Machine-learning estimates, not calculations

ML-predicted r2SCAN+rVV10 run on Fm-3m LaMg3(110) on Fm-3m YN(100) (remark: this method failed a lab check: work of separation) finished: W_sep = 1.2 J/m²
ML-predicted r2SCAN+rVV10 run on cubic ErMg(111)/cubic NdZn(111) finished: W_sep = 2.7 J/m²
ML-predicted r2SCAN+rVV10 run on tetragonal dititanium nitride (110)/tetragonal silver hexafluorotantalate (110) (remark: this method failed a lab check: work of separation) finished: W_sep = 2.3 J/m²
ML-predicted r2SCAN+rVV10 run on cubic vanadium dihydride (111)/cubic titanium nitride (100) finished: W_sep = 1.5 J/m²
ML-predicted r2SCAN+rVV10 run on tetragonal CoGa3(100)/cubic gold(100) finished: W_sep = 2.5 J/m²
ML-predicted r2SCAN+rVV10 run on orthorhombic Y3Ge4(001)/tetragonal dimolybdenum nitride (101) finished: W_sep = 3.3 J/m²
ML-predicted r2SCAN+rVV10 run on cubic barium oxide (100)/orthorhombic Rb2Se3(010) finished: W_sep = 0.4 J/m²
ML-predicted r2SCAN+rVV10 run on orthorhombic molybdenum digermanide (100)/hexagonal Zr3Al3C5(0001) finished: W_sep = 2.4 J/m²
ML-predicted r2SCAN+rVV10 run on hexagonal titanium(0001)/orthorhombic barium hydride (100) (remark: this method failed a lab check: work of separation) finished: W_sep = 1.9 J/m²
ML-predicted r2SCAN+rVV10 run on rhombohedral SmSI(0001)/cubic gallium nitride (110) finished: W_sep = 0.3 J/m²
ML-predicted r2SCAN+rVV10 run on orthorhombic dimolybdenum carbide (101)/cubic iridium(110) finished: W_sep = 4.9 J/m²
ML-predicted r2SCAN+rVV10 run on orthorhombic PdP2O6(010)/orthorhombic Rb2P3(111) finished: W_sep = 1.1 J/m²
ML-predicted r2SCAN+rVV10 run on cubic ZrRh3(110)/orthorhombic cesium peroxide (011) (remark: this method failed a lab check: work of separation) finished: W_sep = 0.6 J/m²
ML-predicted r2SCAN+rVV10 run on cubic lithium sulfide (110)/monoclinic HgCdO2(11-1) finished: W_sep = 0.9 J/m²
ML-predicted r2SCAN+rVV10 run on orthorhombic TiP2S6(110)/rhombohedral magnesium cyanamide (01-12) finished: W_sep = 0.3 J/m²
ML-predicted r2SCAN+rVV10 run on hexagonal zinc sulfide (10-10)/monoclinic hafnium oxide (111) finished: W_sep = 0.9 J/m²
ML-predicted r2SCAN+rVV10 run on tantalum nitride (11-20) (P-6m2)/trigonal nickel ditelluride (0001) finished: W_sep = 1.8 J/m²
ML-predicted r2SCAN+rVV10 run on hexagonal AlTi4N3(0001)/cubic niobium(111) finished: W_sep = 4 J/m²
ML-predicted r2SCAN+rVV10 run on hexagonal titanium diboride (0001)/orthorhombic Ti3B4(001) finished: W_sep = 4.7 J/m²
ML-predicted r2SCAN+rVV10 run on film of thallium(0001) on hafnium silicate (100) (remark: this method failed a lab check: a work of adhesion's change between two substrates) finished: W_sep = 0.5 J/m²
ML-predicted r2SCAN+rVV10 run on cubic sodium(110)/cubic titanium cobalt antimonide (110) (remark: this method failed a lab check: work of separation) finished: W_sep = 1.3 J/m²
ML-predicted r2SCAN+rVV10 run on Pm-3m BaNbO3(110) on I4/mmm Bi2O2Se(103) (remark: this method failed a lab check: work of separation) finished: W_sep = 1.7 J/m²
ML-predicted r2SCAN+rVV10 run on film of lanthanum(111) on Mo-terminated molybdenum diboride (0001) (remark: this method has passed no lab check, and failed one on pairs that react) finished: W_sep = 3 J/m²
ML-predicted r2SCAN+rVV10 run on trigonal Ni2In3(0001)/hexagonal molybdenum phosphide (10-10) finished: W_sep = 1.8 J/m²
ML-predicted r2SCAN+rVV10 run on orthorhombic calcium bromide (010)/rhombohedral NaScO2(10-14) finished: W_sep = 0.4 J/m²
ML-predicted r2SCAN+rVV10 run on rhombohedral Ti8C5(01-15)/hexagonal Ti2AlN(0001) finished: W_sep = 3.2 J/m²
ML-predicted r2SCAN+rVV10 run on tantalum nitride (10-10) (P-6m2)/rhombohedral germanium telluride (11-20) (remark: this method failed a lab check: work of separation) finished: W_sep = 0.7 J/m²
ML-predicted r2SCAN+rVV10 run on orthorhombic vanadium monoboride (010)/cubic palladium(110) finished: W_sep = 4.6 J/m²
ML-predicted r2SCAN+rVV10 run on tetragonal CoPt(101)/orthorhombic yttrium scandate (100) (remark: this method failed a lab check: work of separation) finished: W_sep = 1.4 J/m²
ML-predicted r2SCAN+rVV10 run on Fm-3m Pt(111) on Pnma BaCu2Se2(100) (remark: this method failed a lab check: work of separation) finished: W_sep = 2.3 J/m²
ML-predicted r2SCAN+rVV10 run on Fm-3m BaS(100) on Fm-3m AgBr(100) finished: W_sep = 0.7 J/m²
ML-predicted r2SCAN+rVV10 run on film of titanium nitride (001) on Sr-terminated strontium hafnate (101) (remark: this method failed a lab check: a work of adhesion's change between two substrates) finished: W_sep = 1.1 J/m²